Surrogate-model predictions for possibly hypothetical materials (not calculations):

When Ta migration by the interstitial mechanism in Ta3Ge in Pm-3n (path: the easiest) is calculated with ML-r²SCAN on a learned potential's paths, the diffusion energy barrier is 0.20 eV.
When diffusion of interstitial Co in Co2Ti3O8 in C2/m, no. 12 (ion charge: 2, path: the easiest) is calculated with ML-HSE06 on a learned potential's paths, the diffusion energy barrier is 1.24 eV.
We ran ML-HSE06 on a learned potential's paths on P diffusion via vacancies in FeP2 in C2/c, no. 15 (path: the easiest) and found that its diffusion energy barrier is 1.20 eV.
When O migration by the vacancy mechanism in BaCaIrRuO6 in R3m (path: the easiest) is calculated with ML-r²SCAN on a learned potential's paths, the diffusion energy barrier is 1.76 eV.
When Mn migration by the interstitial mechanism in MnTiO3 in P21/c (charge: 2, path: the easiest) is calculated with ML-r²SCAN+U on a learned potential's paths, the diffusion energy barrier is 1.35 eV.
We ran ML-r²SCAN on a learned potential's paths on diffusion of interstitial Pt in YPt6In in P4/mmm, no. 123 (path: the easiest) and found that its diffusion energy barrier is 0.70 eV.
We ran ML-r²SCAN on a learned potential's paths on O diffusion via vacancies in Ti3GaO4 in Pm-3m, no. 221 (path: the easiest) and found that its diffusion energy barrier is 1.18 eV.
We ran ML-r²SCAN+rVV10 on a learned potential's paths on Ag migration by the vacancy mechanism in BaNdAgSe3 in Cmcm (charge: 1, path: the easiest) and found that its diffusion energy barrier is 1.51 eV.
When diffusion of interstitial O in NaTi2O4 in Fd-3m, no. 227 (path: the easiest) is calculated with ML-r²SCAN on a learned potential's paths, the diffusion energy barrier is 0.35 eV.
When As diffusion via vacancies in Sb2BAs in I-42d, no. 122 (path: the easiest) is calculated with ML-HSE06 on a learned potential's paths, the diffusion energy barrier is 2.40 eV.
We ran ML-r²SCAN on a learned potential's paths on Sn diffusion via vacancies in CoInSn2Te in P4/mmm, no. 123 (path: the easiest) and found that its diffusion energy barrier is 1.00 eV.
We ran ML-HSE06 on a learned potential's paths on diffusion of interstitial Ba in Ba2MgGe2Se7 in P-42_1m, no. 113 (ion charge: 2, path: the easiest) and found that its diffusion energy barrier is 0.62 eV.
We ran ML-r²SCAN on a learned potential's paths on Mg migration by the interstitial mechanism in MgCoSi3 in Cmcm (path: the easiest) and found that its diffusion energy barrier is 0.38 eV.
We ran ML-r²SCAN+rVV10 on a learned potential's paths on diffusion of interstitial Sb in Er5Si2Sb2 in Cmce, no. 64 (path: the easiest) and found that its diffusion energy barrier is 0.78 eV.
When Ta diffusion via vacancies in TiTaNbO4N2 in P-1, no. 2 (ion charge: 2, path: the easiest) is calculated with ML-HSE06 on a learned potential's paths, the diffusion energy barrier is 2.79 eV.
We ran ML-HSE06 on a learned potential's paths on Cu diffusion via vacancies in Na12CuRe3IrO19 in P2, no. 3 (ion charge: 2, path: the easiest) and found that its diffusion energy barrier is 1.40 eV.
When diffusion of interstitial vanadium in Cr3V5O12 in I2_13, no. 199 (ion charge: 1, path: the easiest) is calculated with ML-HSE06 on a learned potential's paths, the diffusion energy barrier is 1.36 eV.
When S diffusion via vacancies in Zn2S3O in Fm-3m, no. 225 (ion charge: 2, path: the easiest) is calculated with ML-r²SCAN+U on a learned potential's paths, the diffusion energy barrier is 0.83 eV.
When Cu migration by the vacancy mechanism in SnYCuTe2S in Cmcm (charge: 1, path: the easiest) is calculated with ML-r²SCAN on a learned potential's paths, the diffusion energy barrier is 0.56 eV.
We ran ML-r²SCAN on a learned potential's paths on Ge migration by the vacancy mechanism in Ir2ZrGe in Cmcm (path: the easiest) and found that its diffusion energy barrier is 1.80 eV.
When O migration by the vacancy mechanism in Cu2SiO4 in P2/c (charge: 3, path: the easiest) is calculated with ML-HSE06 on a learned potential's paths, the diffusion energy barrier is 0.94 eV.
We ran ML-r²SCAN+rVV10 on a learned potential's paths on diffusion of interstitial O in PbSn3O4 in Pm-3m, no. 221 (path: the easiest) and found that its diffusion energy barrier is 0.61 eV.
We ran ML-r²SCAN on a learned potential's paths on Cu migration by the vacancy mechanism in Ca2CuZnO2Se2 in P-4m2 (path: the easiest) and found that its diffusion energy barrier is 0.59 eV.
We ran ML-r²SCAN on a learned potential's paths on N diffusion via vacancies in ZnHfN in P3m1, no. 156 (path: the easiest) and found that its diffusion energy barrier is 2.30 eV.